{"formula": "tetragonal ZrZn₁₅AgPd₃(100) surface", "sg": "I4̄", "xc": "an ML model of the study of adsorption in HSE06+D4 (starting from r2SCAN's structures)", "HSE06-D4 adsorption energy of CO [eV]": -1.40}
{"formula": "face-centered cubic magnesium", "case": "Al in dilute solid solution", "xc": "ML-r2SCAN", "ΔH_sol (elemental solute reference) [eV]": -0.05}
{"formula": "melt-quenched amorphous Si₀.₄Al₀.₃₂Hf₀.₂₈O₁.₁₆N₀.₄₅", "xc": "ML-r2SCAN+rVV10", "remark": "a learned potential made the glass", "density [g/cc]": 5.00}
{"formula": "ScIr–GaP(001) interface", "xc": "ML-r2SCAN", "interfacial energy σ [J/m²]": 0.53}
{"formula": "monoclinic Ca₄LaYGeSe₅", "sg": "C2", "xc": "ML-r2SCAN", "B0 [GPa]": 53}
{"formula": "Ga(010)/1L BiOBr", "xc": "ML-r2SCAN+rVV10 with HSE06 band edges", "remark": "this method failed a lab check", "φBn [eV]": -0.29}
{"formula": "amorphous Hf74Ca14B12 oxide", "xc": "ML-r2SCAN+rVV10", "remark": "a learned potential made the glass", "modulus of elasticity [GPa]": 127}
{"formula": "amorphous Hf60Ti21Sr19 oxide", "xc": "ML-r2SCAN+rVV10", "remark": "a learned potential made the glass", "density [g/cc]": 7.33}
{"formula": "Hf2ZrN4", "sg": "C2/m", "xc": "ML-HSE06", "predicted bandgap [eV]": 1.72}
{"formula": "Na2GdYO4", "sg": "I-4m2", "xc": "ML-r2SCAN", "mh* [m0]": 1.95}
{"formula": "Nb₃Si₂(110) covered by HfPdSn(100)", "xc": "ML-r2SCAN+rVV10", "remark": "this method failed a lab check", "ideal work of separation [J/m²]": 3.34}
{"formula": "LaYAl2Cu10Si2", "sg": "Amm2", "xc": "ML-r2SCAN", "ωp [eV]": 3.79}
{"formula": "GePo2O6", "sg": "P21/c", "xc": "ML-DD-RSH-CAM with spin-orbit coupling", "predicted bandgap [eV]": 5.47}
{"formula": "amorphous Al51Ba29Se20", "xc": "ML-r2SCAN with HSE06's shift", "remark": "a learned potential made the glass; this method failed a lab check", "predicted optical band gap Eg from the Tauc plot [eV]": 2.10}
{"formula": "interface of In₀.₉₃₇₅Ga₀.₀₆₂₅As₀.₉₃₇₅Sb₀.₀₆₂₅ with In₀.₂₅Al₀.₁₈₇₅Ga₀.₅₆₂₅As₀.₅Sb₀.₅, (110) orientation, at the in-plane lattice constant of AlSb", "xc": "ML-HSE06 + spin-orbit coupling", "remark": "this method failed a lab check", "valence-band edge of In₀.₉₃₇₅Ga₀.₀₆₂₅As₀.₉₃₇₅Sb₀.₀₆₂₅ above that of In₀.₂₅Al₀.₁₈₇₅Ga₀.₅₆₂₅As₀.₅Sb₀.₅ [eV]": -0.24}
{"formula": "Li12MnO7", "sg": "R-3m", "case": "(11-23) surface, from the bulk band edges", "xc": "ML-HSE06", "ionization potential (IP) [eV]": 3.48}